Calculated results with some random noise added

Calculations on Be substituting for Al paired with Ge substituting for Al in 2H-AlN with approximate hybrid DFT (HSE06) yield a binding energy of the complex (Be_Al[0] + Ge_Al[+] -> (Be_Al-Ge_Al)[+], > 0 is attractive) of -0.09 eV.

Calculations on Si on Al's site next to interstitial H in α-Al2O3 (R-3c) with approximate hybrid DFT (HSE06) yield a binding energy of the complex (neutral pair from neutral constituents, > 0 is attractive) of 3.31 eV.

Calculations on C substituting for O paired with Ti substituting for Ga in monoclinic Ga2O3 with approximate hybrid DFT (HSE06) yield a binding energy of the complex (C_O[0] + Ti_Ga[+] -> (C_O-Ti_Ga)[+], > 0 is attractive) of 0.05 eV.

With approximate hybrid DFT (HSE06), we obtain for La substituting for Hf paired with Y substituting for Zr in ordered Hf0.5Zr0.5O2 (Pc) (modeled as an ordered alloy) a binding energy of the complex (n-type limit, E_F = E_c, > 0 is attractive) of 0.35 eV.

Calculations on N substituting for O paired with a H interstitial in baddeleyite-type HfO2 with approximate hybrid DFT (HSE06) (remark: the host may rearrange around N_O–H_i(+5); N_O–H_i(+5) may not be converged) yield a binding energy of the complex (N_O[4+] + H_i[+] -> (N_O-H_i)[5+], > 0 is attractive) of -0.37 eV.